Machine-learning estimates, not calculations

| Formula | Symmetry | System | Functional | Result |
|---|---|---|---|---|
| tetragonal GeO₂ | - | germanium divacancy | ML-estimated HSE06 | association energy (isolated defects minus complex) for neutral defects 1.62 eV |
| 2H-WSe₂ | - | complex formed by a Ti-for-W substitution and a P-for-Se substitution | ML-HSE06 | association energy (isolated defects minus complex) for P_{Se}⁰ + Ti_{W}⁰ ⇌ (P_{Se}-Ti_{W})⁰ 0.2 eV |
| diamond-cubic Ge | Fd3̄m | complex formed by Cl at an interstitial site and a substitutional B dopant | ML-estimated HSE06 | association energy (isolated defects minus complex) for neutral defects 1.3 eV |
| diamond cubic Si | Fd-3m | Pd on Si's site next to interstitial Be | estimated HSE06 | association energy (isolated defects minus complex) for Pd_{Si}⁰ + Beᵢ⁺¹ ⇌ (Pd_{Si}-Beᵢ)⁺¹ 1.17 eV |
| monoclinic HfO2 | P21/c | Fe on Hf's site next to interstitial O | ML-estimated HSE06 | association energy (isolated defects minus complex) for Fe_{Hf}⁻¹ + Oᵢ⁻² ⇌ (Fe_{Hf}-Oᵢ)⁻³ -0.11 eV |
| HfZrO4 | Pc | Ge on Zr's site next to Ta on Hf's site, an ordered alloy | surrogate HSE06 | association energy (isolated defects minus complex) for neutral defects 0.49 eV |
| zinc-blende InP | F-43m | Cd on In's site next to La on In's site | ML-predicted HSE06 | association energy (isolated defects minus complex) for Cd_{In}⁻¹ + La_{In}⁰ ⇌ (Cd_{In}-La_{In})⁻¹ 0.03 eV |
| ZB GaAs | - | complex formed by a Zr-for-Ga substitution and a Ga-on-As antisite defect | surrogate HSE06 | association energy (isolated defects minus complex) for Ga_{As}⁰ + Zr_{Ga}⁺¹ ⇌ (Ga_{As}-Zr_{Ga})⁺¹ 0.37 eV |
| 4H-SiC | P6₃mc | complex formed by a Te-for-Si substitution and a Sc-for-Si substitution | ML-predicted HSE06 | association energy (isolated defects minus complex) for Fermi energy at the valence band edge 0.43 eV |
| 2H-AlN | - | complex formed by a Mn-for-Al substitution and a Ca-for-Al substitution | ML-estimated HSE06 | association energy (isolated defects minus complex) for neutral defects 1.13 eV |
| cubic In₂O₃ | - | complex formed by Li at an interstitial site and a Cl-for-O substitution | ML-predicted HSE06 | association energy (isolated defects minus complex) for neutral defects -0.29 eV |
| cubic BN | - | complex formed by H at an interstitial site and a K-for-B substitution | surrogate HSE06 | association energy (isolated defects minus complex) for K_{B}⁰ + Hᵢ⁺¹ ⇌ (K_{B}-Hᵢ)⁺¹ 2.41 eV |
| cubic diamond (C) | - | complex formed by Co at an interstitial site and a substitutional Zn dopant | surrogate HSE06 | association energy (isolated defects minus complex) for Fermi energy at mid-gap 3.32 eV |
| α-quartz SiO₂ | P3₂21 | complex formed by a Ca-for-Si substitution and a B-for-Si substitution | ML-predicted HSE06 | association energy (isolated defects minus complex) for Fermi energy at the conduction band edge -1.44 eV |
| rhombohedral perovskite AlLaO₃ | - | complex formed by an In-for-La substitution and a C-for-O substitution | ML-estimated HSE06 | association energy (isolated defects minus complex) for C_{O}⁺⁶ + In_{La}⁰ ⇌ (C_{O}-In_{La})⁺⁶ 0.75 eV |
| wurtzite ZnO | - | complex formed by C at an interstitial site and a Sn-for-Zn substitution | surrogate HSE06 | association energy (isolated defects minus complex) for Fermi energy at the conduction band edge 0.94 eV |